formula & space group & functional & predicted bandgap energy [eV] \\
\hline
SrCa$_2$WO$_6$ & P2$_1$/c & ML-HSE06 hybrid DFT & 4.65 \\
Ag2CoO(CO3) & Pmma & ML-HSE06 hybrid DFT & 2.29 \\
Cu$_3$SbS$_3$ & P2$_1$3 & ML-DD-RSH-CAM with spin-orbit coupling & 2.31 \\
Mg$_2$(SO$_4$)S & P$\bar{3}$m1 & ML-HSE06 hybrid DFT & 4.70 \\
NbV2O6 & Cc & ML-HSE06 hybrid DFT & 1.99 \\
HfZrSeN$_2$ & P2$_1$/c & ML-GW (G0W0 from r2SCAN) & 2.17 \\
Mg$_2$MnSSe$_2$ & Fdd2 & ML-HSE06 hybrid DFT & 3.59 \\
Ca$_2$TiO$_4$ & P2$_1$2$_1$2$_1$ & ML-HSE06 hybrid DFT & 5.30 \\
MgInF$_6$ & Fm$\bar{3}$m & ML-HSE06 hybrid DFT & 0.00 \\
ZnIn2SiP4 & I-42m & ML-HSE06 hybrid DFT & 2.14 \\
LiCaMn$_4$FeCoO$_8$ & Amm2 & ML-HSE06 hybrid DFT & 2.33 \\
CaSc2Te4 & P1 & ML-HSE06 hybrid DFT & 1.02 \\